Neural-network predictions for materials that may not exist (not simulated directly):

* tetragonal KNaNdO₅Sb (space group P4/nmm, tetragonal): ML-DFT-r2SCAN (remark: 4f levels left out) band-gap shift per unit pressure 41 meV/GPa
* SrTe2O7 (space group Imma): ML-r2SCAN shifted to the HSE06 gap refractive-index anisotropy at 589 nm 0.050